ML estimates for materials that may not exist (not simulated directly):

* Nb5 Sn5 W2 (No. 12): ML-r²SCAN shear modulus μ 65 GPa
* La1 O2 Sr1 (No. 141): ML-r²SCAN shear modulus μ 63 GPa
* Al4 Ba1 Mg1 Te8 (No. 5): ML-r²SCAN shear modulus μ 14.2 GPa
* Ti3Si5Ni6Rh4 (Cmcm): ML-r²SCAN shear modulus μ 91 GPa
* K10Li2Cu3As5O20 (P21): ML-r²SCAN+U+rVV10 shear modulus μ 17.3 GPa
* Au1 P1 Ti1 (No. 216): ML-r²SCAN shear modulus μ 19.3 GPa
* Bi1 In2 Se4 (No. 126): ML-r²SCAN shear modulus μ 13.1 GPa
* Al1 Hf1 Ir1 Sb1 (No. 216): ML-r²SCAN shear modulus μ 24.0 GPa